{"compound": "SrScZn4CuPd3", "space_group": "Cmmm", "method": "ML-r2SCAN", "dielectric loss factor ε″ at 633 nm wavelength": 12.7}
{"compound": "Sc3CaAu4", "space_group": "R-3m", "method": "ML-r2SCAN", "dielectric loss factor ε″ at 633 nm wavelength": 6.0}
{"compound": "Sr3Ca3Mg3Co2", "space_group": "P2", "method": "ML-r2SCAN", "dielectric loss factor ε″ at 633 nm wavelength": 9.3}
{"compound": "MnBa2Se4", "space_group": "C2/m", "method": "ML-r2SCAN", "dielectric loss factor ε″ at 633 nm wavelength": 3.3}